tetragonal CaLa15Sn4 (P4/mmm, tetragonal) by ML-DFT (r2SCAN) => resistivity times mean free path along best axis 18 ×10⁻¹⁶ Ω m²
triclinic Cu3Bi2Pd18Pt (P1, triclinic) by ML-DFT (r2SCAN) => resistivity times mean free path along best axis 16 ×10⁻¹⁶ Ω m²
CaTiRh6B4 (Pmmm) by ML-DFT (r2SCAN) => resistivity times mean free path along best axis 11 ×10⁻¹⁶ Ω m²
orthorhombic Lu5C4 (Pnma, orthorhombic) by ML-DFT (r2SCAN) => resistivity times mean free path along best axis 28 ×10⁻¹⁶ Ω m²
tetragonal Mg2Pt9Ca (P4/mmm, tetragonal) by ML-DFT (r2SCAN) => resistivity times mean free path along best axis 8 ×10⁻¹⁶ Ω m²
tetragonal LaPt2MgSi (P4/nmm, tetragonal) by ML-DFT (r2SCAN) => resistivity times mean free path along best axis 11 ×10⁻¹⁶ Ω m²
Ba3YHf2O9 (P-3m1) by ML-DFT (r2SCAN) => resistivity times mean free path along best axis 43 ×10⁻¹⁶ Ω m²
orthorhombic Mg4Zn9Ir2Se2 (P222, orthorhombic) by ML-DFT (r2SCAN) => resistivity times mean free path along best axis 19 ×10⁻¹⁶ Ω m²